Estimated by a model fitted to DFT

[ML-HSE06 hybrid DFT] zircon-type HfSiO₄, germanium–strontium defect pair (Ge_Hf–Sr_Si): pairing energy (positive if bound) for Ge_Hf⁰ + Sr_Si²⁺ ⇌ (Ge_Hf–Sr_Si)²⁺ = 1.35 eV
[estimated HSE06 hybrid DFT] α-quartz SiO₂, zinc–copper defect pair (Zn_Si–Cuᵢ): pairing energy (positive if bound) for Zn_Si⁰ + Cuᵢ⁺ ⇌ (Zn_Si–Cuᵢ)⁺ = 3.22 eV
[surrogate HSE06 hybrid DFT] wurtzite AlN, arsenic–germanium defect pair (As_N–Ge_Al): pairing energy (positive if bound) for As_N⁰ + Ge_Al⁺ ⇌ (As_N–Ge_Al)⁺ = 0.43 eV
[ML-predicted HSE06 hybrid DFT] cassiterite (SnO₂), hafnium–hydrogen defect pair (Hf_Sn–Hᵢ): pairing energy (positive if bound) for neutral pair from neutral constituents = 0.15 eV
[surrogate HSE06 hybrid DFT] C (Fd-3m), Be on C's site next to Ga on C's site: pairing energy (positive if bound) for Be_C⁰ + Ga_C⁻ ⇌ (Be_C–Ga_C)⁻ = 3.85 eV
[estimated HSE06 hybrid DFT] wurtzite ZnO (P63mc), C on O's site next to Si on O's site (remark: shallow levels aren't counted): charge-state transition level (+/0) referenced to the VBM = 1.57 eV
[ML-estimated HSE06 hybrid DFT] bixbyite In₂O₃, indium–fluorine defect pair (In_O–Fᵢ): pairing energy (positive if bound) for neutral pair from neutral constituents = 2.51 eV
[ML-estimated HSE06 hybrid DFT] monoclinic HfO₂ (P2₁/c, monoclinic), barium–lithium defect pair (Ba_Hf–Li_Hf) (remark: shallow levels aren't counted): charge-state transition level (−/3−) referenced to the VBM = 1.96 eV
[estimated HSE06 hybrid DFT] theta-Al₂O₃ (C2/m, monoclinic), titanium–lithium defect pair (Ti_Al–Liᵢ): pairing energy (positive if bound) for E_F at the CBM = 0.7 eV
[ML-predicted HSE06 hybrid DFT] 3C-SiC (F4̄3m, cubic), nickel–manganese defect pair (Ni_Si–Mnᵢ): pairing energy (positive if bound) for Ni_Si⁻ + Mnᵢ⁰ ⇌ (Ni_Si–Mnᵢ)⁻ = 1.94 eV
[estimated HSE06 hybrid DFT] α-quartz GeO₂, nitrogen–carbon defect pair (N_O–Cᵢ): pairing energy (positive if bound) for Fermi level at the host's own trapped hole's level = -0.71 eV
[estimated HSE06 hybrid DFT] beta-Ga₂O₃ (C2/m, monoclinic), potassium–lithium defect pair (Kᵢ–Liᵢ): pairing energy (positive if bound) for neutral pair from neutral constituents = -0.19 eV
[surrogate HSE06 hybrid DFT] monoclinic ZrO2 (P21/c), Ta on Zr's site next to interstitial Fe (remark: shallow levels aren't counted): charge-state transition level (2+/+) referenced to the VBM = 3.41 eV
[ML-estimated HSE06 hybrid DFT] diamond cubic Si (Fd3̄m, cubic), substitutional hydrogen atom next to a vanadium interstitial defect (remark: shallow levels aren't counted): charge-state transition level (+/0) under the CBM = 0.68 eV
[surrogate HSE06 hybrid DFT] zircon-type ZrSiO₄, copper–fluorine defect pair (Cu_Zr–F_O): pairing energy (positive if bound) for neutral pair from neutral constituents = 5.99 eV
[ML-r2SCAN meta-GGA] Nb (Im-3m), In migration by the vacancy mechanism, bcc, on Nb's site, paired with a vacancy of Nb: migration barrier = 1.06 eV